Estimates from a network trained on simulations for known or invented materials (not simulated directly)

ML-r²SCAN+rVV10 run on K6S4Zn [No. 186] finished: hole density of states mass = 7 m_e
ML-r²SCAN+rVV10 run on Sr4OCl6 [P63mc] finished: hole density of states mass = 13 m_e